Estimates for ideal, clean interfaces

Formula; Functional; W_sep [J m-2]
Fm-3m RbCl(100) on P21/c HfO2(11-1); ML-r2SCAN+rVV10; 0.5